Task: estimate the ML-HSE06+SOC result for the junction between CdxZn1−xO (x = 0.25) and GaN, pseudomorphic on GaN(10−10) (remark: this method failed a lab check).
Answer: valence band lineup (Cd0.25Zn0.75O measured from GaN) 0.18 eV